Surrogate-model predictions

Crystal & Symmetry & System & Functional & Remark & Result \\
\hline
monoclinic HfO₂ & - & In incorporated on the Hf sublattice next to a C interstitial defect & ML-HSE06 hybrid DFT & shallow levels aren't counted & (−/3−) charge transition level above the VBM 3.89 eV \\
theta-Al₂O₃ & C2/m & O on the Al site next to a K interstitial defect & estimated HSE06 hybrid DFT & - & E_b (O_Al[−] + Kᵢ[+] → (O_Al–Kᵢ)[0], energy released on pairing) 1.84 eV \\
4H-SiC & P6₃mc & O incorporated on the C sublattice next to S incorporated on the Si sublattice & ML-HSE06 hybrid DFT & shallow levels aren't counted & donor ionization energy (+/0) 0.76 eV \\